Surrogate-model predictions

Crystal	Theory	Remark	Result
Hf₅Si₃(10-10) on top of ZnSiAs₂(110)	ML-r²SCAN+rVV10	this method failed a lab check: work of separation	work of interfacial separation 2.73 J m⁻²
HfC(100) on top of NbRh₃(100)	ML-r²SCAN+rVV10	-	work of interfacial separation 3.38 J m⁻²
PbSe(110) on top of Zn₂SnO₄(001) [spinel (100)]	ML-r²SCAN+rVV10	-	work of interfacial separation 1.15 J m⁻²
Ru(0001) on B-ended TaB2(0001) (aluminium diboride structure)	ML-r²SCAN+rVV10	this method has passed no lab check, and failed one on pairs that react	work of separation (WoS) 4.64 J m⁻²